Estimates from a network trained on simulations (not first-principles results)

RbTa(AsO4)2 [C2/m], neutral vacant As site (Va_{As}), arsenic-rich environment by ML-DFT (r2SCAN) → defect formation energy 8.19 eV
anti-bixbyite Mg3N2, neutral vacant Mg site (Va_{Mg}), magnesium-rich environment by ML-DFT (r2SCAN) → defect formation energy 5.31 eV
La2BiTe [P4/mmm], neutral vacant Bi site (Va_{Bi}), bismuth-rich environment by ML-DFT (r2SCAN) → defect formation energy 3.71 eV
BeCu2HgGe2Pt2Se8 [P-4], neutral vacant Se site (Va_{Se}), selenium-rich environment by ML-DFT (r2SCAN) → defect formation energy 1.89 eV
GeV2As3 [C2/m], neutral As vacancy, As-rich by ML-DFT (r2SCAN) → defect formation energy 2.06 eV
CaTa2O6 [P-31m], neutral vacant Ta site (Va_{Ta}), tantalum-rich environment by ML-DFT (r2SCAN) → defect formation energy 15.79 eV
Co3NiIn8 [Pm-3m], neutral vacant Ni site (Va_{Ni}), nickel-rich environment by ML-DFT (r2SCAN) → defect formation energy 0.79 eV
Mo5Ge3 [I4/mcm], neutral vacant Ge site (Va_{Ge}), germanium-rich environment by ML-DFT (r2SCAN) → defect formation energy 0.96 eV
Sn7PdO16 [Immm], neutral vacant O site (Va_{O}), oxygen-rich environment by ML-DFT (r2SCAN) → defect formation energy 3.07 eV
C15H12FN3O [P2_1], neutral vacant O site (Va_{O}), oxygen-rich environment by ML-r2SCAN+rVV10 → defect formation energy 3.13 eV
Th3CO3 [P2_1/m], neutral vacant O site (Va_{O}), oxygen-rich environment by ML-DFT (r2SCAN) → defect formation energy 6.44 eV
CeZr2N4 [C2/m], neutral vacant N site (Va_{N}), nitrogen-rich environment by ML-DFT (r2SCAN) → defect formation energy 1.40 eV